Estimates, from a fitted model

Columns: ML-estimated volume per atom [Å³/atom]; ML-estimated H_V [GPa]; ML-estimated bulk modulus [GPa]; ML-estimated Debye temperature θ_D [K]
Zr$_2$K$_3$AsWO$_{11}$, 15.45, 4.89, 76, 395
C10H10KPO6 (P21/c), 10.60, 1.50, 13.9, 301
K3Yb2Ce2AgF16, 15.09, 2.99, 60, 309
MnH4C4O6, 10.72, 2.23, 26.3, 340
Ba$_3$Ta$_4$CuRuO$_{16}$, 13.34, 8.3, 126, 360
Mn$_3$V$_4$H$_2$Pb$_2$O$_{16}$, 12.60, 4.20, 67, 350
Li$_2$Ni$_3$H$_8$Te$_4$O$_{16}$, 11.02, 3.14, 44.3, 350
Tl$_3$SeCl$_6$, 28.8, 0.52, 19.8, 132
Na3Sc2H9 (P63/mmc), 10.90, 2.22, 33.4, 548
PrEuSbO, 25.0, 3.95, 59, 218
GeC$_9$S$_2$IO$_9$, 18.39, 2.34, 10.7, 202
YbIn2Pd (Cmcm), 21.9, 2.93, 75, 201
Se$_2$PdSb$_2$, 23.9, 2.79, 60, 208
KLiSi$_2$H$_4$O$_7$, 10.86, 2.68, 39.0, 459
Sr2HoMoO6, 13.83, 8.7, 140, 438
GeN$_2$H$_{16}$O$_6$F$_2$, 8.26, 1.04, 24.8, 382